Estimates from a network trained on simulations for possibly hypothetical materials (not simulated directly):

Calculations on ScSn3F15 (space group P-1, #2) with ML-r2SCAN yield a heat of formation of -3.02 eV atom⁻¹.
Calculations on the PbTiO3–Sr0.5Pb0.5TiO3 heterointerface, coherently strained to (001)-oriented NaNbO3 with an ML model of a dielectric-dependent hybrid with spin–orbit coupling (remark: this method failed a lab check) yield a valence-band offset (PbTiO3 minus Sr0.5Pb0.5TiO3) of 0.01 eV.
Calculations on neutral Va_As in Ca3Ga2As6P2 (space group F-43m, #216) (As-rich limit) with ML-r2SCAN yield an E_form of 0.93 eV.
Calculations on HfRhBi (space group P-62m, #189) with ML-r2SCAN yield a shear modulus G of 38.7 GPa.
Calculations on Sm3BiO7 (space group Cmcm) with ML-r2SCAN yield an electronic part of the relative permittivity (εel) of 4.60.
With ML-r2SCAN+rVV10 with HSE06 band edges, we obtain for monolayer SnSe2 on Cd(10-10) (remark: this method failed a lab check) a Schottky barrier to the conduction band of 0.03 eV.
With ML-HSE06, we obtain for Si3Ni6SnPt18W4Se32 (space group R3) an electronic part of the relative permittivity (εel) of 13.2.
With an ML model of a dielectric-dependent hybrid with spin–orbit coupling, we obtain for the KTa0.25Nb0.75O3–NaSbO3 heterointerface, coherently strained to (001)-oriented KNbO3 (remark: this method failed a lab check) a conduction-band offset (NaSbO3 minus KTa0.25Nb0.75O3) of -0.78 eV.